Machine-learning estimates for known or invented materials:

| crystal | space group | theory | interband ε2 (1.5 eV) |
|---|---|---|---|
| AlNbMgSi$_2$ | P-42$_1$m, tetragonal | ML-r2SCAN | 18.1 |
| PtZn$_5$Al$_4$Sc$_8$ | P4/mmm, tetragonal | ML-r2SCAN | 29.0 |
| AlZn$_4$Cu$_3$ | C2/m, monoclinic | ML-r2SCAN | 20.5 |
| Hf28Zn8In11Ag | I41/amd | ML-r2SCAN | 28.1 |
| Au$_8$Ge$_2$Bi | C2/m, monoclinic | ML-r2SCAN | 34.5 |
| NiPd$_4$MgSb | P4/mmm, tetragonal | ML-r2SCAN | 33.7 |
| InVNbC | P-6m2, hexagonal | ML-r2SCAN | 21.2 |
| Y2PdPtIn4 | Amm2 | ML-r2SCAN | 25.7 |
| CrZrSi | I4/mmm, tetragonal | ML-r2SCAN | 24.4 |
| Ni$_{12}$MnCr$_3$ | P4/mmm, tetragonal | ML-r2SCAN | 36.6 |
| ScPdPMg | Pmmm, orthorhombic | ML-r2SCAN | 12.6 |
| Zr2F | P-3m1 | ML-r2SCAN | 18.5 |
| Ga3Ag3Au10 | P4/mmm | ML-r2SCAN | 17.8 |
| ZnCuRuTi | F-43m, cubic | ML-r2SCAN | 23.3 |
| Au$_4$Ag$_4$Pd | I4/mmm, tetragonal | ML-r2SCAN | 8.6 |
| ScLaTe$_2$ | R-3m, rhombohedral | ML-r2SCAN+rVV10 | 3.31 |